# Output of a DFT surrogate for materials that may not exist

When Pt4BaSnGa2 [P3m1] is calculated with ML-DFT (r2SCAN), the modulus of rigidity is 32.3 GPa. When WGe<sub>4</sub> [I4/m, tetragonal] is calculated with ML-DFT (r2SCAN), the modulus of rigidity is 77 GPa. When CuMg14CoO16 [Pmmm] is calculated with ML-r²SCAN+U, the modulus of rigidity is 121 GPa. When Bi<sub>2</sub>RuO<sub>7</sub> [C2/c, monoclinic] is calculated with ML-r²SCAN+rVV10, the modulus of rigidity is 41.1 GPa. We ran ML-DFT (r2SCAN) on CaAl5Sn2 [Immm] and found that its modulus of rigidity is 15.0 GPa. We ran ML-r²SCAN+rVV10 on Ti<sub>6</sub>P<sub>2</sub>H [P2<sub>1</sub>/c, monoclinic] and found that its modulus of rigidity is 90 GPa. When Na<sub>8</sub>Zr<sub>7</sub>N<sub>12</sub> [C2/m, monoclinic] is calculated with ML-DFT (r2SCAN), the modulus of rigidity is 71 GPa. When BaZrO<sub>2</sub>Te [P4mm, tetragonal] is calculated with ML-DFT (r2SCAN), the modulus of rigidity is 37.9 GPa. We ran ML-r²SCAN+U on Li<sub>2</sub>Fe<sub>3</sub>TiO<sub>8</sub> [C2/m, monoclinic] and found that its modulus of rigidity is 68 GPa. We ran ML-DFT (r2SCAN) on NiV<sub>2</sub>Se<sub>4</sub> [C2/m, monoclinic] and found that its modulus of rigidity is 45.2 GPa. We ran ML-DFT (PBEsol) on Ce2AsO2 [P63/mmc] and found that its modulus of rigidity is 54 GPa. When Cs6Al2GaBi3 [C2/c] is calculated with ML-DFT (r2SCAN), the modulus of rigidity is 5.6 GPa.